Estimates for ideal, clean interfaces

1. hexagonal Hf(10-10)/cubic Ar(110) interface: surrogate r2SCAN+rVV10 (remark: this method failed a lab check: work of separation) interfacial work of separation 0.2 J m⁻²
2. hexagonal MgB2(10-10)/hexagonal GaN(10-10) interface: surrogate r2SCAN+rVV10 (remark: this method failed a lab check: work of separation) interfacial work of separation 3.2 J m⁻²
3. cubic ScS(100)/trigonal HfS2(0001) interface: surrogate r2SCAN+rVV10 (remark: this method failed a lab check: work of separation) interfacial work of separation 0.7 J m⁻²
4. tetragonal NbP(001)/cubic NaBr(110) interface: surrogate r2SCAN+rVV10 (remark: this method failed a lab check: work of separation) interfacial work of separation 0.8 J m⁻²
5. Fd-3m Si(100) on P-3m1 Nd2O3(0001): surrogate r2SCAN+rVV10 interfacial work of separation 1.3 J m⁻²
6. Pm-3m BaNbO3(110) on I4/m Ba2CaWO6(110): surrogate r2SCAN+rVV10 (remark: this method failed a lab check: work of separation) interfacial work of separation 1.6 J m⁻²
7. CuPd(110)/ε-TaN-structured TaN(11−20): surrogate r2SCAN+rVV10 (remark: this method has passed no lab check, and failed one on pairs that react) interfacial work of separation 2.2 J m⁻²
8. cubic Nb3Ge(110)/α-Ta(110) interface: surrogate r2SCAN+rVV10 interfacial work of separation 4.3 J m⁻²
9. trigonal Ti6O(0001)/hexagonal CdSe(0001)A interface: surrogate r2SCAN+rVV10 (remark: this method failed a lab check: work of separation) interfacial work of separation 2.5 J m⁻²
10. bcc K(111)/hexagonal Tm(0001) interface: surrogate r2SCAN+rVV10 interfacial work of separation 0.8 J m⁻²
11. tetragonal Cu2S(102)/tetragonal Ba2ZnN2(101) interface: surrogate r2SCAN+rVV10 interfacial work of separation 0.8 J m⁻²
12. mullite-type Bi2Al4O9(010)/cubic KHgF3(110) interface: surrogate r2SCAN+rVV10 interfacial work of separation 0.4 J m⁻²